The following values are all machine-learning estimates of the named functional's results, rather than calculations or measurements. Some random noise has been added.

Question: For one titanium atom in an interstitial position located at the Si(001)/a-Zr0.6Tm0.4O1.54N0.17 boundary (remark: an idealized interface; a learned potential made the glass), what is the interfacial segregation energy (energy at the preferred interface site, taking the semiconductor interior as zero) in ML-predicted r²SCAN? Answer: -7.29 eV.
At the ML-predicted r²SCAN level, the segregation energy per dopant atom for one nickel atom in an interstitial position at the buried interface of Y-covered SiGe(001) (remark: an idealized interface) is about -2.0 eV.
For iron at an interstitial site located at the SiGe(001)/Sc2Sb boundary (remark: an idealized interface), the ML-predicted r²SCAN segregation energy (final minus initial energy as the dopant leaves the semiconductor interior for the best interface site) is -2.6 eV.
Q: What is the ML-predicted r²SCAN segregation energy (best interface site versus semiconductor bulk, negative values favour pile-up) for substitutional carbon on the Ge site at the interface that Ge(001) forms with a-AlLaO3 (remark: an idealized interface; a learned potential made the glass)? A: about -0.7 eV.
Using ML-predicted r²SCAN, we find that the interfacial segregation energy (energy at the preferred interface site, taking the semiconductor interior as zero) for the P_Si substitutional defect at the junction of Al and Si(110) (remark: an idealized interface) is -0.9 eV.
What does ML-predicted r²SCAN give for the minimum segregation energy (interface minus semiconductor interior, at the most favourable site) of the W5Si3/Si(111) interface with a substitutional germanium atom (remark: an idealized interface)? 0.2 eV.
According to ML-predicted r²SCAN, the segregation energy (final minus initial energy as the dopant leaves the semiconductor interior for the best interface site) for the lithium interstitial placed at the PdSi-on-Si(110) interface (remark: an idealized interface) equals -0.9 eV.
ML-predicted r²SCAN predicts the segregation energy (negative when the best interface site is more stable than a site inside the semiconductor) for indium on a host lattice site at the interface of Si(111) with an overlayer of Re (hcp) (remark: an idealized interface) to be about -1.23 eV.
Applied to a single selenium atom replacing Si at the interface of Si(111) with an overlayer of CaGe2 (remark: an idealized interface), ML-predicted r²SCAN gives the segregation energy (dopant energy at the best interface site minus that inside the semiconductor) as -1.6 eV.
